Estimated by a model fitted to DFT

Q: What does surrogate HSE06 give for a carbon–lithium defect pair (C_Al–Li_i) in alpha-alumina?
A: The pair binding energy ((C_Al–Li_i)⁺² formed from C_Al⁺¹ + Li_i⁺¹, energy released on pairing) is 0.51 eV.

Task: estimate the ML-predicted HSE06 result for a boron–cobalt defect pair (B_Hf–Co_i) in HfO2 (hafnium oxide) [Pca2_1].
Answer: pair binding energy ((B_Hf–Co_i)⁺³ formed from B_Hf⁰ + Co_i⁺³, energy released on pairing) 1.8 eV

Q: What does estimated HSE06 give for migration of the manganese interstitial in monoclinic zirconia (singly positive)?
A: The migration barrier is 2.91 eV.

Q: What does ML-estimated HSE06 give for migration of the nitrogen interstitial in 3C-silicon carbide (singly negative)?
A: The migration barrier is 2.21 eV.

Q: What does ML-predicted HSE06 give for an antimony–copper defect pair (Sb_Si–Cu_i) in Si (silicon)?
A: The pair binding energy (Fermi energy at the conduction band edge, energy released on pairing) is 0.25 eV.